A fitted model's guesses for possibly hypothetical materials

When amorphous (TiO2)0.718(Ta2O5)0.105(TeO2)0.177 is calculated with ML-r2SCAN with HSE06's shift (remark: a learned potential made the glass; this method failed a lab check), the estimated Tauc gap energy E_T is 3.90 eV.

When amorphous Al0.59Mg0.25Zr0.09Si0.07O1.13N0.22 is calculated with ML-r2SCAN with HSE06's shift (remark: a learned potential made the glass; this method failed a lab check), the estimated Tauc gap energy E_T is 4.71 eV.